Rough figures, taken from calculations and perturbed at random

With approximate HSE06, we obtain for B at an Al site paired with Hf replacing an Al atom in wurtzite AlN in P63mc a binding energy (positive if they attract) (between neutral defects) of 0.64 eV.
With approximate HSE06, we obtain for Ca on the Zr sublattice as a nearest neighbour of Si substituting for Zr in monoclinic ZrO2 in P21/c (remark: the host may rearrange around Ca_Zr–Si_Zr(0); the host may rearrange around Ca_Zr(0)) a binding energy for Ca_Zr(0) + Si_Zr(0) → Ca_Zr–Si_Zr(0) of 1.47 eV.
With approximate HSE06, we obtain for As in place of one Ga atom paired with an In_Ga substitution in zinc-blende GaAs a E_B (neutral) of -0.35 eV.
Calculations on the first-neighbour pair formed by Sb occupying one Sn site and N at a site normally held by O in rutile SnO2 with approximate HSE06 (remark: N_O–Sb_Sn(+6) may not be converged; the host may rearrange around N_O–Sb_Sn(+6); N_O(+5) can rearrange into a lower defect; N_O(+5) may not be converged; the host may rearrange around N_O(+5)) yield a binding energy with the Fermi level at the valence band's top of -0.83 eV.
Calculations on Ga occupying one Zn site as a nearest neighbour of a single N atom replacing O in InGaZnO4 in P2/m (an ordered alloy) with approximate HSE06 yield a binding energy with pair and constituents neutral of 1.73 eV.
Calculations on W substituting for Hf in the first coordination shell of N occupying one O site in HfZrO4 in Pc (an ordered alloy) with approximate HSE06 (remark: a level of N_O–W_Hf may be missing) yield a pair binding energy at total charge -1 of 0.09 eV.
Calculations on interstitial O and Ti on the Si sublattice side by side in 4H-SiC in P63mc with approximate HSE06 yield a binding energy evaluated at the valence band's top of 0.39 eV.
With approximate HSE06, we obtain for the first-neighbour pair formed by Be at a site normally held by Ga and Ge occupying one Ga site in β-Ga2O3 a binding energy, neutral complex from neutral partners of 2.95 eV.